amorphous Si79La14Ta7 oxynitride with 39% N
functional: ML-r²SCAN
remark: a learned potential made the glass
formation energy per atom (ΔEf): -2.22 eV atom⁻¹

K3Mn3O8 [Pmna], neutral O vacancy, O-rich
functional: ML-r²SCAN
E_f: 1.29 eV

triclinic LiUO₂(SbO₄) [P1̄]
functional: ML-r²SCAN
estimated energy gap: 2.39 eV

orthorhombic Cu(AsF₆)F [Imma]
functional: ML-HSE
estimated energy gap: 5.02 eV

monoclinic sodium tetrafluoroantimonate(100) surface [P2₁/c], from the bulk band edges
functional: ML-HSE
VBM depth below vacuum: 7.35 eV

ScIn₃/diamond(001) stack
functional: ML-r²SCAN
energy per unit interface area: 3.76 J m⁻²

film of orthorhombic YSi(111) on rhombohedral GeTe(112̄0)
functional: ML-r2SCAN+rVV10 with HSE06 band edges
remark: this method failed a lab check
electron injection barrier: 0.55 eV

cubic Y₂Tc₂O₇(110) surface [F4̄3m]
functional: ML-r2SCAN+U
VBM depth below vacuum: 4.34 eV